A (010) slab of Hf2ZnO4 [P-1] was studied in ML-r²SCAN+U, where its scalar surface stress ½ Tr f (positive if tensile) equals 1.25 N/m.

Within ML-r²SCAN shifted to the HSE06 gap, RbK(OH)Cl [P21/m] is found to have a predicted E_onset − Eg of 0.147 eV.

A S-on-As antisite (SAs) in As4Se2S3 [C2/c] (under the most favorable growth conditions for the defect) was studied in ML-r²SCAN with HSE06 band edges (remark: further charges may be stable), where its defect formation energy at the valence band maximum (q = 0) equals 1.07 eV.

Within ML-DFT (r2SCAN), Ti2MoGa [P4/mmm] is found to have an absorption cross section per particle volume (C_abs/V) for a small sphere immersed in water, 700 to 1350 nm of 4.07 μm²/μm³.